Approximate values from a learned model (not simulated directly)

(001) C10H12S4 surface in P-1, #2 by ML-r²SCAN => surface energy 0.03 J/m2
(001) Hf2Co3Si4 surface in Pbcn, #60 by ML-r²SCAN => surface energy 2.20 J/m2
(10-10) ScRh6Sn4 surface in P-6m2, #187 by ML-r²SCAN => surface energy 1.44 J/m2
(121) PdZn4 surface in I4/m, #87 by ML-r²SCAN => surface energy 1.00 J/m2
(0001) Ac4W3Si5 surface in R-3m, #166 by ML-r²SCAN => surface energy 0.93 J/m2
(310) Ti13Al16 surface in I-43m, #217 by ML-r²SCAN => surface energy 1.88 J/m2
(101) AcAsO4 surface in I41/amd, #141 by ML-r²SCAN => surface energy 0.88 J/m2
TiBi in Fm-3m, (001) surface by ML-r²SCAN => surface energy 0.34 J/m2
(1-10) Cs4Ti2Te3W3O24 surface in P-1, #2 by ML-GGA-PBEsol => surface energy 0.59 J/m2
(10-14) La6Al11FeAg15Pt surface in R-3m, #166 by ML-r²SCAN => surface energy 1.17 J/m2
(0001) SrTeO3 surface in R-3, #148 by ML-r²SCAN => surface energy 0.12 J/m2
SrAg3Mg2 in P6/mmm, (21-31) surface by ML-r²SCAN => surface energy 0.81 J/m2
(0001) Sc2InGa surface in P-6m2, #187 by ML-r²SCAN => surface energy 1.23 J/m2
(10-14) MgTi3N4 surface in R-3m, #166 by ML-r²SCAN => surface energy 1.41 J/m2
Ca in P63/mmc, (20-21) surface by ML-r²SCAN => surface energy 0.52 J/m2
TiMg2N in C2221, (310) surface by ML-r²SCAN => surface energy 1.24 J/m2